crystal & space group & theory & result \\
\hline
BaIn(AsO4)2 & Pmmm, #47 & ML-DFT-r2SCAN & Drude plasma energy ħΩ_p 1.04 eV \\
In3Ge2 & Pm-3m, #221 & ML-DFT-r2SCAN & Drude plasma energy ħΩ_p 7.86 eV \\
MgSrPd8C2 & P6/mmm, #191 & ML-DFT-r2SCAN & Drude plasma energy ħΩ_p 3.30 eV \\
Ti2NbGe & P4/mmm, #123 & ML-DFT-r2SCAN & Drude plasma energy ħΩ_p 3.93 eV \\
ZrZn3Sn & Pmmn, #59 & ML-DFT-r2SCAN & Drude plasma energy ħΩ_p 4.24 eV \\
YNi6Si6 & P-4b2, #117 & ML-DFT-r2SCAN & Drude plasma energy ħΩ_p 3.20 eV \\
Sr6Sc2Zn15Ga & Cmcm, #63 & ML-DFT-r2SCAN & Drude plasma energy ħΩ_p 2.44 eV \\
ZnGe5Te4 & C2, #5 & ML-r2SCAN+rVV10 & Drude plasma energy ħΩ_p 1.09 eV \\
La2V2Si & C2/c & ML-DFT-r2SCAN & Drude plasma energy ħΩ_p 1.54 eV \\
La3InAl & Cmmm, #65 & ML-DFT-r2SCAN & Drude plasma energy ħΩ_p 2.38 eV \\
Ca2CuSi & R3m, #160 & ML-r2SCAN+rVV10 & Drude plasma energy ħΩ_p 3.51 eV \\
PdSBe & Fdd2, #43 & ML-DFT-r2SCAN & Drude plasma energy ħΩ_p 0.90 eV \\
Ca2Ni3PdGe4 & P-4m2 & ML-DFT-r2SCAN & Drude plasma energy ħΩ_p 4.86 eV \\
LaZrNi8Sb4 & Immm, #71 & ML-DFT-r2SCAN & Drude plasma energy ħΩ_p 2.48 eV \\
LaSm2Th4N7 & P1, #1 & ML-DFT-r2SCAN & Drude plasma energy ħΩ_p 4.78 eV \\
Sc2CuSb & P21/m, #11 & ML-DFT-r2SCAN & Drude plasma energy ħΩ_p 2.60 eV \\
Cs4NaSr3F12 & Im-3m & ML-DFT-r2SCAN & Drude plasma energy ħΩ_p 0.40 eV \\
Sr3In2Mn9 & Immm, #71 & ML-DFT-r2SCAN & Drude plasma energy ħΩ_p 1.87 eV \\
MnAg & P4/mmm, #123 & ML-r2SCAN, from the Fermi surface & mean plasma frequency 5.49 eV \\
Ag3CrBr2F6 & P-1 & ML-r2SCAN+U & Drude plasma energy ħΩ_p 1.16 eV \\
Y3In2As & P-3m1, #164 & ML-r2SCAN+rVV10 & Drude plasma energy ħΩ_p 3.42 eV \\
ScFeNiSi2 & I-4m2, #119 & ML-DFT-r2SCAN & Drude plasma energy ħΩ_p 3.36 eV \\
Mg3PdCu & P-62m, #189 & ML-DFT-r2SCAN & Drude plasma energy ħΩ_p 6.48 eV \\
MgAg6Au5 & C2/m, #12 & ML-DFT-r2SCAN & Drude plasma energy ħΩ_p 7.60 eV \\